{"compound": "GaAsO4", "space_group": "P21/m", "method": "ML-r²SCAN and r²SCAN+rVV10", "ion-clamped dielectric constant": 3.4}
{"compound": "FeZn₂TiLa₂₃", "space_group": "C2/m, no. 12", "method": "ML-r²SCAN", "elastic shear modulus [GPa]": 14}
{"compound": "BaHfN₂(001)/CrN(100) interface", "method": "ML-r²SCAN+rVV10 with HSE06 band edges", "VBO (film − the substrate) [eV]": -0.4}
{"compound": "α-BaTiP₂O₈", "method": "ML-r²SCAN+U", "predicted band gap [eV]": 3.1}
{"compound": "Zn₃Mg₂TeS₄", "space_group": "I-4m2, no. 119", "method": "ML-r²SCAN", "elastic shear modulus [GPa]": 26}
{"compound": "Pt₃Ni₂Al₁₀Y₅", "space_group": "P31m, no. 157", "method": "ML-r²SCAN", "plasma frequency ωp [eV]": 3.2}
{"compound": "Mo₂V₂O₁₁", "space_group": "P2₁/m, no. 11", "method": "ML-r²SCAN+rVV10", "hole eff. mass [mₑ]": 3.2}
{"compound": "MoCaSr₂O₆", "space_group": "R3c, no. 161", "method": "ML-r²SCAN", "elastic shear modulus [GPa]": 48}